# Neural-network predictions for possibly hypothetical materials (not first-principles results)

[ML-r2SCAN meta-GGA] Cu₄MnSe₄ (space group R3̄m): interband ε2 (5 eV) = 6.83
[ML-r2SCAN meta-GGA] Th₃Mg₈Zn₃Au₉ (space group C2/m): interband ε2 (5 eV) = 6.01